Estimated by a model fitted to DFT

- Pm-3m ThRh3(100)/Fm-3m LaS(100): ML-predicted r2SCAN+rVV10 interface separation energy 2.97 J m⁻²
- Fm-3m LaN(100)/Fm-3m CaS(100): ML-predicted r2SCAN+rVV10 interface separation energy 0.52 J m⁻²
- I-42m NiSi3P4(100) on R-3c LaAlO3(01-12): ML-predicted r2SCAN+rVV10 interface separation energy 1.38 J m⁻²
- Pnma Ca2Ge(100) on I41/amd LuPO4(110): ML-predicted r2SCAN+rVV10 interface separation energy 0.74 J m⁻²
- CuAu(101) deposited on Co-terminated CoSi(111) (FeSi structure): ML-predicted r2SCAN+rVV10 (remark: this method has passed no lab check, and failed one on pairs that react) work of interfacial separation per unit area 2.55 J m⁻²
- I41/amd TiO2(112)/R-3c LaAlO3(01-12): ML-predicted r2SCAN+rVV10 interface separation energy 1.96 J m⁻²
- Fm-3m TbTe(100)/I41/amd HfSiO4(101): ML-predicted r2SCAN+rVV10 (remark: this method failed a lab check: work of separation) interface separation energy 1.09 J m⁻²
- Pm-3n Nb3Pt(110)/Pnma Ca2Ge(011): ML-predicted r2SCAN+rVV10 (remark: this method failed a lab check: work of separation) interface separation energy 2.51 J m⁻²
- CuPd(110) deposited on Mo-terminated SrMoO3(001) (cubic perovskite structure): ML-predicted r2SCAN+rVV10 (remark: this method has passed no lab check, and failed one on pairs that react) work of interfacial separation per unit area 2 J m⁻²
- Pm-3m LaB6(111)/P42/mnm MoO2(101): ML-predicted r2SCAN+rVV10 interface separation energy 2.27 J m⁻²
- R-3m Bi(0001)/Pnma Ni2Ge(101): ML-predicted r2SCAN+rVV10 interface separation energy 1.14 J m⁻²
- Fm-3m HfN(100)/Fddd TiSi2(010): ML-predicted r2SCAN+rVV10 interface separation energy 2.01 J m⁻²